Values estimated by a neural network for real and hypothetical materials:

| Crystal | Symmetry | System | Method | Remark | Result |
|---|---|---|---|---|---|
| Ga2 In1 Se4 Tl1 | P-3 | - | ML-r²SCAN+rVV10 and r²SCAN | - | total infrared intensity 1523 km/mol |
| I4/mmm Pt2Si(100) on P-3m1 La2O2S(0001), fit 2 | - | - | ML-r²SCAN+rVV10 | - | shortest interatomic distance across the interface 1.7 angstrom |
| Cu4MnSi2Se7 | C2 | - | ML-r²SCAN and PBEsol+U | - | maximum longitudinal piezoelectric coefficient e33* 0.1 C/m2 |
| Mg1 Rh1 Sc1 | F-43m | - | ML-r2SCAN meta-GGA | - | ε2^inter(0.5 eV) 64 |
| C12H8ScN2O4S | P-421m | - | ML-r²SCAN+rVV10 shifted to the HSE06 gap | - | refractive index extrapolated to infinite wavelength 1.9 |
| O5 Se1 Zr1 | C2/c | - | ML-r2SCAN meta-GGA | - | A^U 4 |
| F2 Lu2 N6 Y5 | R-3m | - | ML-r²SCAN+rVV10 | - | atomisation energy per atom 6.6 eV/atom |
| Cu3GeS | P21/m | - | ML-r2SCAN meta-GGA | - | T_vis of a 10 nm film 38 % |
| Mg3V3GeAuC2 | Imma | - | ML-r2SCAN meta-GGA | - | ρ0 × λ 27 ×10⁻¹⁶ Ω m² |
| Pnma Ca2Si(001) on Pca21 ZrO2(100) | - | - | ML-r²SCAN+rVV10 | - | shortest interatomic distance across the interface 2.2 angstrom |
| As6 Ca3 La2 Sc1 | C2/m | - | ML-r2SCAN meta-GGA | - | smallest intraband plasma frequency 2.1 eV |
| nickel monoaluminide (110) bonded to titanium monoboride (101) | - | - | ML-r²SCAN+rVV10 | this method failed a lab check | work of adhesion Wad (at most 2γ_metal) 3.5 J m-2 |
| Al4 Hf1 Rh1 | Cmcm | - | ML-r2SCAN meta-GGA | - | spectral extent of optical hyperbolicity 0.00 eV |
| cadmium sulfide (0001)–tungsten diphosphide interface | - | - | ML-r²SCAN with HSE06 band edges | this method failed a lab check | p-type barrier height 1.9 eV |
| Ag4 Cd1 Cl12 Sb2 | R-3m | - | ML-r²SCAN+rVV10 and r²SCAN | - | average energy of the polar longitudinal-optic modes 23 meV |
| Ba2 O6 Sb1 V1 | R3 | - | ML-r2SCAN meta-GGA | - | E(VB) − E(VB−1) in the spin channel of the valence-band maximum 0.06 eV |
| F-43m ThNiSn(100) on Fm-3m K2Pt(111) | - | - | ML-r²SCAN+rVV10 with HSE06 band edges | - | conduction band discontinuity ΔEc (positive if higher in ThNiSn) -0.1 eV |
| Zn3Ga2Se6 | C2 | - | ML-r²SCAN+rVV10 | - | atomic volume 24 Å3/atom |
| O3 Rh1 Sm1 | R-3c | - | ML-r2SCAN meta-GGA | - | ionic contribution to the dielectric constant 12 |
| In2 Mg1 N2 Se2 Zn1 | P2 | - | ML-r2SCAN meta-GGA | - | k²_max (thickness-shear mode) 2 % |
| Ce1 F6 Fr1 K1 | P-31c | - | ML-r2SCAN meta-GGA | - | estimated minimum direct energy gap 3.5 eV |
| As2 Mg1 Zr1 | I-42d | - | ML-r²SCAN+rVV10 and r²SCAN | - | polaron effective mass mp* (holes) 0.5 mₑ |
| Cu4Hg3SbSe5 | R3m | - | ML-r2SCAN meta-GGA | - | DOS at EF 0.30 per eV per atom |
| RbTlH4 | Pbcm | - | ML-r2SCAN meta-GGA | - | total magnetic moment per atom 0.00 μB/atom |
| In2 Ni3 Pd1 Sn2 Sr2 | P-4m2 | - | ML-r2SCAN meta-GGA | - | ε2^inter(2 eV) 11 |
| La2Pt4CuGa3 | P31m | - | ML-r2SCAN meta-GGA | - | ε2^inter(2 eV) 12 |
| Nd1 O6 Sb3 | Ia-3 | - | ML-r2SCAN meta-GGA | - | atomic volume 17 Å3/atom |
| ScZrAl2 | P4/mmm | - | ML-r2SCAN meta-GGA | - | DOS at EF 0.66 per eV per atom |
| Gd2(CN2)3 | R-3c | - | ML-r2SCAN meta-GGA | - | Debye temperature θD from the average phonon frequency 1089 K |
| Ge1 Mg1 Zr4 | P4/mcc | - | ML-r2SCAN meta-GGA | - | ε2^inter(1.25 eV) 27 |
| Ga1 Pt1 Ta1 | I41/a | - | ML-r2SCAN meta-GGA | - | refractive index anisotropy (Δn) 0.03 |
| O8 Rb1 V3 | P21/m | T/K = 300 | ML-r2SCAN meta-GGA | - | ω at 90% κph accumulation 357 cm⁻¹ |